Machine-learning estimates, not calculations

Task: estimate the ML-predicted r²SCAN+rVV10 result for a hexagonal BN(0001)/CaGeN₂(110) stack.
Answer: work per unit area to separate the interface into two free surfaces 0.6 J m⁻²

Q: What does ML-predicted r²SCAN+rVV10 give for an AlPO₄(10-10)/FeSe₂(010) stack?
A: The work per unit area to separate the interface into two free surfaces is 0.7 J m⁻².

Task: estimate the ML-predicted r²SCAN+rVV10 result for F-43m CdSe(110) on R3m GeTe(11-20).
Answer: work per unit area to separate the interface into two free surfaces 0.7 J m⁻²

Task: estimate the ML-predicted r²SCAN+rVV10 result for Fm-3m BaS(100) on Fm-3m CaF2(111).
Answer: work per unit area to separate the interface into two free surfaces 0.4 J m⁻²

Task: estimate the ML-predicted r²SCAN+rVV10 result for a CoSi₂(110)/Sr₃Ti₂O₇(001) stack (remark: this method failed a lab check: work of separation).
Answer: work per unit area to separate the interface into two free surfaces 0.8 J m⁻²

Task: estimate the ML-predicted r²SCAN+rVV10 result for the ζ-Fe2N-structured Mo₂C(101)/CuZn(110) interface (remark: this method has passed no lab check, and failed one on pairs that react).
Answer: reversible work per unit area to separate the interface into two free surfaces 3 J m⁻²

Task: estimate the ML-predicted r²SCAN+rVV10 result for an Al₄C₃(0001)/hexagonal CdSe(0001)A stack.
Answer: work per unit area to separate the interface into two free surfaces 0.3 J m⁻²

Task: estimate the ML-predicted r²SCAN+rVV10 result for a PbCl₂(001)/FeGa₃(111) stack.
Answer: work per unit area to separate the interface into two free surfaces 0.7 J m⁻²

Q: What does ML-predicted r²SCAN+rVV10 give for Pm-3m TbZn(110) on P6/mmm MgB2(10-11)?
A: The work per unit area to separate the interface into two free surfaces is 2.3 J m⁻².

Q: What does ML-predicted r²SCAN+rVV10 give for a Bi₂Ru₂O₇(110)/Y₃TaO₇(100) stack (remark: this method failed a lab check: work of separation)?
A: The work per unit area to separate the interface into two free surfaces is 2 J m⁻².

Task: estimate the ML-predicted r²SCAN+rVV10 result for a Fe₃Al(111)/tetragonal ZrO₂(101) stack (remark: this method failed a lab check: work of separation).
Answer: work per unit area to separate the interface into two free surfaces 1.6 J m⁻²

Q: What does ML-predicted r²SCAN+rVV10 give for C2/m Ni3Sn4(100) on P4/mmm TaRu(110)?
A: The work per unit area to separate the interface into two free surfaces is 3.4 J m⁻².

Task: estimate the ML-predicted r²SCAN+rVV10 result for a BaSe₃(100)/SrS(100) stack.
Answer: work per unit area to separate the interface into two free surfaces 0.4 J m⁻²

Task: estimate the ML-predicted r²SCAN+rVV10 result for a SrS(100)/BaF₂(110) stack.
Answer: work per unit area to separate the interface into two free surfaces 0.8 J m⁻²

Q: What does ML-predicted r²SCAN+rVV10 give for a LaPb₃(111)/Pt₃Te₄(0001) stack?
A: The work per unit area to separate the interface into two free surfaces is 0.9 J m⁻².

Task: estimate the ML-predicted r²SCAN+rVV10 result for a Pb(100)/KCl(100) stack (remark: this method failed a lab check: work of separation).
Answer: work per unit area to separate the interface into two free surfaces 0.2 J m⁻²

Task: estimate the ML-predicted r²SCAN+rVV10 result for a RuO₂(110)/Pt₂Si(112) stack.
Answer: work per unit area to separate the interface into two free surfaces 1.9 J m⁻²

Task: estimate the ML-predicted r²SCAN+rVV10 result for a VP(10-10)/TaB₂(10-12) stack.
Answer: work per unit area to separate the interface into two free surfaces 2.7 J m⁻²

Task: estimate the ML-predicted r²SCAN+rVV10 result for F-43m HfPdSn(110) on R-3m RbSmO2(10-14).
Answer: work per unit area to separate the interface into two free surfaces 1.3 J m⁻²

Task: estimate the ML-predicted r²SCAN+rVV10 result for a Ga₂AsP(100) [zincblende (110)]/CaF₂(110) stack.
Answer: work per unit area to separate the interface into two free surfaces 0.9 J m⁻²

Q: What does ML-predicted r²SCAN+rVV10 give for a TiSi₂(001) (Cmcm)/YZn(110) stack?
A: The work per unit area to separate the interface into two free surfaces is 2.7 J m⁻².

Task: estimate the ML-predicted r²SCAN+rVV10 result for CuZn(110) on LaPO4(001) (monazite structure) (remark: this method failed a lab check: a work of adhesion's change between two substrates).
Answer: reversible work per unit area to separate the interface into two free surfaces 0.6 J m⁻²

Q: What does ML-predicted r²SCAN+rVV10 give for P63/mmc La(0001) on P63/mmc Zr2InN(10-10)?
A: The work per unit area to separate the interface into two free surfaces is 1.7 J m⁻².

Task: estimate the ML-predicted r²SCAN+rVV10 result for a PdTe₂(0001)/cubic ZrO₂(110) stack (remark: this method failed a lab check: work of separation).
Answer: work per unit area to separate the interface into two free surfaces 0.6 J m⁻²

Q: What does ML-predicted r²SCAN+rVV10 give for the niobium monoxide-structured NbO(110)/Ba(110) interface (remark: this method has passed no lab check, and failed one on pairs that react)?
A: The reversible work per unit area to separate the interface into two free surfaces is 1.8 J m⁻².

Task: estimate the ML-predicted r²SCAN+rVV10 result for a ZrS(001)/GdSb(100) stack.
Answer: work per unit area to separate the interface into two free surfaces 1.3 J m⁻²

Q: What does ML-predicted r²SCAN+rVV10 give for Im-3m K(110) on Fm-3m Ni(100)?
A: The work per unit area to separate the interface into two free surfaces is 1.1 J m⁻².

Q: What does ML-predicted r²SCAN+rVV10 give for a PtP₂(100)/AlInAs₂(001) [zincblende (100)] stack?
A: The work per unit area to separate the interface into two free surfaces is 1.4 J m⁻².

Task: estimate the ML-predicted r²SCAN+rVV10 result for the O-terminated delafossite-structured PdCoO₂(0001)/Al₃Sc(111) interface (remark: this method has passed no lab check, and failed one on pairs that react).
Answer: reversible work per unit area to separate the interface into two free surfaces 4.5 J m⁻²

Task: estimate the ML-predicted r²SCAN+rVV10 result for a Hf(10-10)/Ti₂AlN(10-10) stack.
Answer: work per unit area to separate the interface into two free surfaces 2.9 J m⁻²

Task: estimate the ML-predicted r²SCAN+rVV10 result for the Ti-terminated 211 MAX-structured Ti₂GaC(0001)/Zn(0001) interface (remark: this method has passed no lab check, and failed one on pairs that react).
Answer: reversible work per unit area to separate the interface into two free surfaces 3.5 J m⁻²

Task: estimate the ML-predicted r²SCAN+rVV10 result for R-3m Al4C3(0001) on Fm-3m K2O(111).
Answer: work per unit area to separate the interface into two free surfaces 0.4 J m⁻²